{"formula": "Cs3GeTeS3", "sg": "#12", "xc": "ML-DFT-r2SCAN", "mean electron mass [m_e]": 1.99}
{"formula": "GaSb0.3125As0.6875/InP0.0625As0.9375 heterostructure, pseudomorphic on In0.125Ga0.875As(001)", "xc": "ML-HSE06 + spin-orbit coupling", "remark": "this method failed a lab check", "hole barrier from the first layer into the second [eV]": 0.13}
{"formula": "titanium monosilicide (TiSi)", "sg": "#62", "case": "(011) facet", "xc": "ML-RPBE", "adsorption energy of S by RPBE [eV]": -1.76}
{"formula": "GdSi2", "sg": "Fd-3m", "case": "(111) surface", "xc": "ML-DFT-r2SCAN", "work function [eV]": 3.93}
{"formula": "amorphous SiO2/HfO2 with an oxide layer of 75% Sn and 25% Zr", "xc": "ML-DFT-r2SCAN", "remark": "a learned potential made the glass; this method failed a lab check; the HfO2 is largely crystalline", "threshold shift [V]": -0.057}
{"formula": "IrTa in contact with amorphous Al2O3, with 4.5 O/nm² at the interface", "xc": "ML-DFT-r2SCAN", "remark": "a learned potential made the glass", "unrelaxed work of separation [J/m²]": 2.80}
{"formula": "Hf15SiO32", "sg": "#115", "case": "(112) facet", "xc": "ML-r2SCAN+rVV10", "ionization energy [eV]": 6.92}
{"formula": "KNbO3/NaTaO3 heterostructure, pseudomorphic on Ca0.5Pb0.5Zr0.5Ge0.5O3(001)", "xc": "an ML model of a dielectric-dependent hybrid + spin-orbit coupling", "remark": "this method failed a lab check", "hole barrier from the first layer into the second [eV]": 0.27}
{"formula": "MgMo2Ga", "sg": "#131", "xc": "ML-DFT-r2SCAN", "energy of formation [eV/atom]": 0.02}
{"formula": "silicon oxide phosphate (Si5O(PO4)6)", "sg": "#148", "case": "vanadium-for-Si substitution", "xc": "ML-DFT-HSE06", "remark": "further charges may be stable", "transition level above valence band (+1/0) [eV]": 1.94}
{"formula": "BiZrO4", "sg": "Cmmm", "case": "(201) surface", "xc": "ML-DFT-r2SCAN", "surface energy [J/m2]": 0.63}
{"formula": "TiRuO4", "sg": "#65", "case": "neutral V_O, oxygen-rich environment", "xc": "ML-DFT-r2SCAN", "defect formation energy [eV]": 3.73}
{"formula": "BaBi2Ta2O9", "sg": "Cmc21", "case": "Ba vacancy, in the growth that favours it most", "xc": "ML-r2SCAN with HSE06 band edges", "remark": "further charges may be stable", "formation energy with Fermi level in mid gap [eV]": 1.25}
{"formula": "amorphous Ge20Se55Te25", "xc": "ML-r2SCAN with HSE06's shift", "remark": "a learned potential made the glass; this method failed a lab check", "estimated Tauc gap [eV]": 1.23}
{"formula": "indium arsenate (InAsO4)", "sg": "#80", "xc": "ML-DD-RSH-CAM", "estimated band gap [eV]": 5.65}
{"formula": "C11H11NO4", "sg": "#143", "case": "Nd_N, in the growth regime where the defect forms most readily", "xc": "ML-r2SCAN with HSE06 band edges", "remark": "further charges may be stable", "formation energy with Fermi level in mid gap [eV]": 4.02}
{"formula": "film of rhombohedral Ba2PCl(10-14) on orthorhombic Ca3AsN(001), coincidence cell 2", "xc": "ML-r2SCAN+rVV10", "remark": "this method failed a lab check", "work of separation [J/m²]": 0.82}
{"formula": "crystalline Hf3NbC4 in contact with amorphous Al2O3", "xc": "ML-DFT-r2SCAN", "remark": "a learned potential made the glass", "unrelaxed work of separation [J/m²]": 1.36}
{"formula": "Zn0.125Mg0.875Se0.875Te0.125/Si0.1875Ge0.6875Sn0.125 heterostructure, pseudomorphic on In0.25Al0.125Ga0.625As(110)", "xc": "ML-HSE06 + spin-orbit coupling", "remark": "this method failed a lab check", "hole barrier from the first layer into the second [eV]": -1.89}
{"formula": "P213 CoSi(111) on P63/mmc MoTe2(0001)", "xc": "ML-r2SCAN+rVV10", "remark": "this method failed a lab check", "work of separation [J/m²]": 1.20}
{"formula": "Lu2Mg2NiCuHg4", "sg": "#160", "xc": "ML-HSE06+D3", "estimated band gap [eV]": 0.00}
{"formula": "Ba2Au5Ga3", "sg": "#115", "xc": "ML-DFT-r2SCAN", "bulk modulus [GPa]": 68}
{"formula": "LiLaO2", "sg": "#25", "xc": "ML-r2SCAN+rVV10", "energy of formation [eV/atom]": -3.06}
{"formula": "R-3 BiI3(0001) on Pnna BiTaO4(110)", "xc": "ML-r2SCAN+rVV10 with HSE06 band edges", "valence offset (film less substrate) [eV]": 0.76}